Compound; Space group; Case; Method; VBM depth below vacuum [eV]
Br4 Te1; C2/c, #15; (010) facet; ML-r²SCAN+rVV10; 6.94